Estimated by a model fitted to DFT

formula & functional & remark & ideal work of separation [J m⁻²] \\
\hline
film of SnSe$_2$(0001) (P$\bar{3}$m1) on CaMoO$_4$(101) (I4$_1$/a) & ML-estimated r2SCAN+rVV10 & - & 0.32 \\
GeO$_2$(110) (rutile type) covered by Ir(111) & ML-estimated r2SCAN+rVV10 & this method failed a lab check: a work of adhesion's change between two substrates & 1.25 \\